Surrogate-model predictions for materials that may not exist (not calculations).

We ran ML-r2SCAN meta-GGA on the a-SiO₂/a-HfO₂ heterostructure with a ternary oxide interlayer of 75 cation% Al and 25 cation% Sn (remark: a learned potential made the glass; this method failed a lab check; the HfO2 is largely crystalline) and found that its threshold shift is 0.088 V.

We ran ML-r2SCAN meta-GGA on the a-SiO₂/a-HfO₂ heterostructure with a ternary oxide interlayer of 75 cation% B and 25 cation% Mg (remark: a learned potential made the glass; this method failed a lab check; the HfO2 is largely crystalline) and found that its threshold shift is -0.269 V.